# Properties predicted by machine learning for real and hypothetical materials (not first-principles results)

[ML-r²SCAN] tetragonal Co4RhGa8 [P4/mmm]: predicted E_gap = 0.00 eV
[ML-HSE06] orthorhombic Ni3(GaO3)2 (011) [Pnnm], from the bulk band edges: IP = 6.67 eV